Estimated by a model fitted to DFT

F-43m GaSb(100) on P-4m2 CdZnTe2(112) [zincblende (110)] / ML-predicted r2SCAN+rVV10 / ideal work of separation (W_sep) 0.51 J/m2
film of hexagonal Pt2Si3 (10-10) on cubic ScAs (100) / ML-predicted r2SCAN+rVV10 / ideal work of separation (W_sep) 1.26 J/m2
film of W (110) [Pm-3n] on cubic ScPt3 (110) / ML-predicted r2SCAN+rVV10 / ideal work of separation (W_sep) 5.56 J/m2
film of hexagonal Pd2Si (10-10) on monoclinic HfO2 (10-1) / ML-predicted r2SCAN+rVV10 (remark: this method failed a lab check: work of separation) / ideal work of separation (W_sep) 1.78 J/m2